Estimates, from a fitted model

ML-estimated bulk modulus B [GPa]
Sb2Se3S3F12 is 12.7
LaDyO3 (lanthanum dysprosium oxide) is 145
SrLa2Al2O7 (strontium lanthanum aluminum oxide) is 160
Co3Mo3C0.9N0.1 (Fd-3m, cubic) is 320
Co2Fe2Br3O13 is 43.1
ZnH6S3I2 (P-1, triclinic) is 10.6
Sn2La6Se13 is 57
K0.1GdTl8.9Te6 (potassium gadolinium thallium telluride) is 29.8
CsYSe2 (cesium yttrium selenide) is 38.8
RbF3 (rubidium fluoride) is 16.5
Nb-Cr compound Nb3Cr2 is 202
ScH11I2O6 is 18.3
Ho2Ti2Se7 is 62
Ba2TaNdO6 is 139
Ca2.97Mg0.03Fe1.96Al0.04Si3O12 is 156
CdFe1.88Ni0.12S3 (cadmium iron nickel sulfide) is 58
Cl1.8Br0.2 is 6.8
Pr2K12As7 is 21.9
Mg2SiTe4 is 32.5
RbSn2Cl5 (rubidium tin chloride) is 17.2
Mo-Rh-Pt compound Mo3Rh0.12Pt0.88 is 296
Sm1.67Bi0.33Ir2O7 (samarium bismuth iridium oxide) (Fd-3m, cubic) is 197
Dy-Ga compound DyGa4 is 75
Li2HfH6O6 is 46.8
Ba0.42Ni4Sb10.8Sn1.2 is 82
CrAs0.04P1.96 is 173
LaV0.6Ta0.4O4 (lanthanum vanadium tantalum oxide) is 110
EuNi3S4 (europium nickel sulfide) is 85
VGe12 (vanadium germanide) is 79
NSi2 is 94
Pr2Mn2O7 (praseodymium manganese oxide) is 177
LaRu3.95Co0.05P12 (Im-3) is 175